Surrogate-model predictions

estimated HSE06 predicts that Ge_La–Mg_La in hexagonal lanthanum sesquioxide (P-3m1) (remark: shallow levels aren't counted) has a charge-state transition level (0/2-) referenced to the VBM of 3.52 eV. ML-predicted HSE06 gives Cl on Te's site next to interstitial vanadium (V, which isn't a vacancy) in ZnTe (F-43m) (remark: shallow levels aren't counted) a charge-state transition level (0/1-) referenced to the VBM of 2.03 eV. ML-predicted HSE06 gives Mg_Al–Ta_Al in zinc-blende aluminium arsenide (F-43m) (remark: shallow levels aren't counted) a charge-state transition level (1+/0) referenced to the VBM of 1.22 eV. ML-predicted HSE06 gives W_Y–Zn_Y in cubic yttrium sesquioxide (Ia-3) a binding energy for (W_Y-Zn_Y)^0 from W_Y^1+ + Zn_Y^1- (energy released on pairing) of 0.65 eV. ML-estimated HSE06 predicts that O_Al–H_i in theta-aluminum(III) oxide (C2/m) (remark: shallow levels aren't counted) has a charge-state transition level (2-/4-) referenced to the VBM of 6.02 eV. ML-predicted HSE06 predicts that In_Ga–Na_Ga in wurtzite gallium mononitride (P63mc) (remark: shallow levels aren't counted) has a charge-state transition level (1+/0) under the CBM of 3.09 eV. ML-r2SCAN gives Lu hopping between interstitial positions in rock-salt magnesium monoxide (Fm-3m) (q = +3) a migration barrier of 3.59 eV. surrogate HSE06 gives Sb_Si–Cr_i in elemental silicon-I a binding energy for (Sb_Si-Cr_i)^2+ from Sb_Si^1+ + Cr_i^1+ (energy released on pairing) of -0.36 eV. ML-estimated HSE06 gives O on Zr's site next to Sr on Zr's site in monoclinic ZrO2 (P21/c) (remark: shallow levels aren't counted) a charge-state transition level (0/1-) referenced to the VBM of 1.56 eV. ML-predicted HSE06 predicts that Na_Ge–O_i in quartz-type germanium(IV) oxide has a binding energy for (Na_Ge-O_i)^1- from Na_Ge^1- + O_i^0 (energy released on pairing) of 2.67 eV. ML-predicted r2SCAN gives As hopping between interstitial positions in cuprite red copper oxide (Pn-3m) (q = +3) a migration barrier of 0.85 eV. ML-estimated HSE06 gives Al_Si–H_i in zinc-blende SiGe (chemically ordered alloy) a binding energy for Fermi energy at the valence band edge (energy released on pairing) of 0.69 eV. surrogate HSE06 predicts that Ga_B–P_B in hexagonal boron nitride has a binding energy for neutral pair from neutral constituents (energy released on pairing) of 0.68 eV. estimated HSE06 gives F_O–In_Hf in zircon-type hafnium(IV) silicate (remark: shallow levels aren't counted) a charge-state transition level (0/2-) referenced to the VBM of 5.73 eV. ML-estimated HSE06 gives C_O–La_Zn in wurtzite zinc monoxide (P63mc) a binding energy for (C_O-La_Zn)^0 from C_O^1- + La_Zn^1+ (energy released on pairing) of 0.76 eV. ML-HSE06 gives Al_Zn–Fe_i in indium gallium zinc oxide (InGaZnO4) (P2/m) (chemically ordered alloy) (remark: shallow levels aren't counted) a charge-state transition level (3+/2+) referenced to the VBM of 1.26 eV. estimated HSE06 gives N_O–Li_i in bixbyite diindium trioxide (Ia-3) a binding energy for (N_O-Li_i)^4+ from N_O^3+ + Li_i^1+ (energy released on pairing) of -0.94 eV. ML-estimated HSE06 predicts that Be_Ge–O_i in diamond-cubic germanium (Fd-3m) (remark: shallow levels aren't counted) has a charge-state transition level (0/2-) referenced to the VBM of 0.03 eV. surrogate HSE06 gives Mg_C–Ti_C in 3C-carborundum (remark: shallow levels aren't counted) a charge-state transition level (1-/2-) referenced to the VBM of 2.16 eV. surrogate HSE06 gives C_Hf–Si_Zr in hafnium zirconate (HfZrO4) (Pc) (chemically ordered alloy) a binding energy for neutral pair from neutral constituents (energy released on pairing) of 1.08 eV. ML-predicted r2SCAN gives Mo migration by the interstitial mechanism in AlN (P63mc) (wurtzite, charge 0) a migration barrier of 2.19 eV. estimated HSE06 gives Se_O–Sr_Si in alpha-quartz silicon(IV) oxide (remark: shallow levels aren't counted) a charge-state transition level (1-/2-) referenced to the VBM of 4.81 eV. ML-predicted HSE06 predicts that Sr on Mo's site next to interstitial O in 2H-MoS2 (P63/mmc) has a binding energy for neutral pair from neutral constituents (energy released on pairing) of 0.74 eV. ML-HSE06 predicts that N_O–Y_Ga in beta-gallium sesquioxide has a binding energy for Fermi energy at mid-gap (energy released on pairing) of -0.44 eV.